Estimates for ideal, clean interfaces

[surrogate r2SCAN+rVV10] P63/mmc Ti3Al(0001) on Pnma NdBO3(011) (remark: this method failed a lab check: work of separation): ideal work of separation (W_sep) = 1.83 J/m²
[surrogate r2SCAN+rVV10] P6/mmm TaB2(10-11) on R3m MoS2(0001) (remark: this method failed a lab check: work of separation): ideal work of separation (W_sep) = 0.48 J/m²
[surrogate r2SCAN+rVV10] P63/mcm Hf5Ge3(10-10) on I4/mcm Mo2B(211): ideal work of separation (W_sep) = 4.46 J/m²
[surrogate r2SCAN+rVV10] P4/mbm Ta3B2(110) on Fm-3m CaTe(100) (remark: this method failed a lab check: work of separation): ideal work of separation (W_sep) = 1.41 J/m²
[surrogate r2SCAN+rVV10] P4/mmm FePt(001) on F-43m GaP(110) (remark: this method failed a lab check: work of separation): ideal work of separation (W_sep) = 3.2 J/m²
[surrogate r2SCAN+rVV10] R-3m Bi(0001) on Cmcm ZrGe2(010): ideal work of separation (W_sep) = 1.04 J/m²
[surrogate r2SCAN+rVV10] I4/mmm OsAl2(001) on Pnnm OsSb2(101): ideal work of separation (W_sep) = 2.7 J/m²
[surrogate r2SCAN+rVV10] Fm-3m HoAs(100) on Ccce AuSn4(010): ideal work of separation (W_sep) = 0.97 J/m²
[surrogate r2SCAN+rVV10] Pm-3m LuMg(100) on Pm-3m BaNbO3(100): ideal work of separation (W_sep) = 2.51 J/m²
[surrogate r2SCAN+rVV10] P63/mmc Pt2Si3(0001) on Fm-3m MgSe(100) (remark: this method failed a lab check: work of separation): ideal work of separation (W_sep) = 0.85 J/m²
[surrogate r2SCAN+rVV10] I4/mcm CuAl2(211) on Fm-3m LaSe(100): ideal work of separation (W_sep) = 1.49 J/m²
[surrogate r2SCAN+rVV10] NiAl(110)/SrF2(111) stack (remark: this method failed a lab check: a work of adhesion's change between two substrates): separation work = 0.52 J/m²